ML-DFT (r2SCAN) predicts that Co6Al6Zr5Y24 (Imm2) has a ΔEf of -0.2 eV per atom. ML-DFT (r2SCAN) predicts that La2SbTe2 (Ibam) has a ΔEf of -1.6 eV per atom. ML-r2SCAN+rVV10 gives MnRbCs5Po4 (Ibam) a ΔEf of -1.0 eV per atom. ML-DFT (r2SCAN) predicts that InPaThTe (P4/nmm) has a ΔEf of -0.6 eV per atom. ML-r2SCAN+rVV10 predicts that RhPtGaZnBa4 (P-6m2) has a ΔEf of -0.5 eV per atom. ML-DFT (r2SCAN) gives Ta4MoRh (P4/mmm) a ΔEf of -0.3 eV per atom. ML-DFT (r2SCAN) predicts that SnLa12Si6 (Im-3) has a ΔEf of -0.6 eV per atom. ML-DFT (r2SCAN) predicts that Pd3FeRbO8 (Cm) has a ΔEf of -0.9 eV per atom. ML-hybrid DFT (HSE06) predicts that Ba4Tc3O10 (P21/m) has a ΔEf of -2.3 eV per atom. ML-DFT (r2SCAN) predicts that PtRh6Sr5 (Immm) has a ΔEf of -0.2 eV per atom. ML-hybrid DFT (HSE06) predicts that Gd7LaSc8O16 (P2221) has a ΔEf of -3.0 eV per atom. ML-hybrid DFT (HSE06) gives Nb6Mg14O29 (P1) a ΔEf of -2.8 eV per atom. ML-r2SCAN+rVV10 predicts that AlSi4P (P3m1) has a ΔEf of -0.2 eV per atom. ML-DFT (r2SCAN) gives Al4W5N14 (P21/m) a ΔEf of -0.7 eV per atom. ML-r2SCAN+rVV10 predicts that C8H6CuN3 (P2_1/c) has a ΔEf of 0.1 eV per atom. ML-DFT (r2SCAN) gives Ga16Co3Gd4 (P4/mmm) a ΔEf of -0.5 eV per atom.